Estimated by a model fitted to DFT

bixbyite Y2O3, nearest-neighbour configuration of C substituting for O and a single Nb atom replacing Y by surrogate HSE06 (remark: shallow levels aren't counted) → ε(+4/+3) measured down from the conduction band edge 3.36 eV
α-quartz SiO2, single B atom replacing Si with the Ga-on-O substitution as its nearest neighbour by surrogate HSE06 (remark: shallow levels aren't counted) → energy of the 0/-1 transition below the conduction band bottom 2.34 eV
rutile TiO2 in P42/mnm, Mo_Ti-Nb_Ti complex by ML-estimated HSE06 (remark: shallow levels aren't counted) → transition level below conduction band (+3/+2) 1.05 eV
beta-Ga2O3, Ca_Ga-N_i pair by surrogate HSE06 (remark: shallow levels aren't counted) → charge transition level (-1/-2) below the conduction band minimum 0.94 eV
4H-SiC, In on C's site next to N on Si's site by ML-predicted HSE06 (remark: shallow levels aren't counted) → energy of the +2/+1 transition below the conduction band bottom 2.7 eV
HfZrO4 in Pc, nearest-neighbor pair of tungsten in place of one hafnium atom and rhenium replacing a hafnium atom, an ordered alloy by ML-predicted HSE06 (remark: shallow levels aren't counted) → CBM-referenced depth of ε(+5/+4) 3.4 eV
monoclinic ZrO2, complex of substitutional Mg on the Zr sublattice and interstitial Cl by ML-predicted HSE06 (remark: shallow levels aren't counted) → transition level below conduction band (-1/-2) 2.28 eV
θ-Al2O3, nearest-neighbour configuration of one Nb atom in place of a host Al atom and the Al monovacancy by surrogate HSE06 (remark: shallow levels aren't counted) → +1/0 transition level relative to the CBM (downward) 5.71 eV
bulk hexagonal BN, Be_B-Nb_B pair by estimated HSE06 (remark: shallow levels aren't counted) → +1/0 level below the conduction band minimum 2.83 eV
diamond, substitutional Mg on the C site directly beside the Mn_i defect by surrogate HSE06 (remark: shallow levels aren't counted) → depth of the +2/+1 level below the CBM 4.31 eV
zinc-blende GaAs in F-43m, complex of an As_Ga substitution and an extra, interstitial K atom by estimated HSE06 (remark: shallow levels aren't counted) → energy of the +2/+1 transition below the conduction band bottom 1.1 eV
cubic AlAs, interstitial C immediately neighbouring substitutional Ca on the Al site by ML-predicted HSE06 (remark: shallow levels aren't counted) → 0/-1 transition level relative to the CBM (downward) 1.22 eV
rhombohedral LaAlO3 in R-3c, Ca_La-Ga_O complex by estimated HSE06 (remark: shallow levels aren't counted) → transition level below conduction band (+4/+2) 3.19 eV
c-Si, interstitial Fe beside a C_i interstitial by surrogate HSE06 (remark: shallow levels aren't counted) → 0/-1 level below the conduction band minimum 0.1 eV
wurtzite GaN in P63mc, Hf on Ga's site next to Nb on Ga's site by ML-estimated HSE06 (remark: shallow levels aren't counted) → distance of the +3/+2 level below the conduction band 1.64 eV
wurtzite ZnO, Hf on Zn's site next to Nb on Zn's site by estimated HSE06 (remark: shallow levels aren't counted) → +4/+3 level below the conduction band minimum 1.4 eV